Rough figures, taken from calculations and perturbed at random

Formula	Space group	Case	Theory	Remark	Result
monoclinic HfO2	-	carbon on the oxygen site paired with carbon on the oxygen site	approximate HSE06	C_O–C_O(+6) may not be converged; a level of C_O–C_O may be missing	binding energy for C_O(+3) + C_O(+3) → C_O–C_O(+6) 1.89 eV
cubic BAs	-	Be_B substitution next to Si replacing a B atom	approximate HSE06	-	binding energy (positive if they attract) (Be_B(-1) + Si_B(+1) → Be_B–Si_B(0)) 0.66 eV
Hf0.5Zr0.5O2 in hafnia's polar orthorhombic form, with Hf and Zr in alternate (001) planes	-	nitrogen replacing an oxygen atom beside substitutional carbon on the oxygen sublattice	approximate HSE06	a level of C_O–N_O may be missing	0/-1 level below the conduction band minimum 1.83 eV
cubic Y2O3	Ia-3	Zr substituting for Y paired with an O interstitial	approximate HSE06	-	binding energy at E_F = the host's own trapped hole's level -0.47 eV
GeO2	-	interstitial Na in the +1 charge state, rutile	approximate HSE06	-	hopping barrier for long-range diffusion (along [0 0 1]) 0.28 eV
bixbyite In2O3	-	complex of Ga in place of one In atom and a vacant In site	approximate HSE06	-	binding energy (positive if they attract) (Fermi level at the conduction band's bottom) 0.11 eV
4H-SiC	-	Na_i carrying total charge +1	approximate HSE06	-	long-range migration barrier (within the (0 0 1) plane) 3.24 eV
wurtzite AlN	-	H interstitial immediately neighbouring one B atom in place of a host Al atom	approximate HSE06	-	energy gain upon B_Al(0) + H_i(+1) → B_Al–H_i(+1) 1.46 eV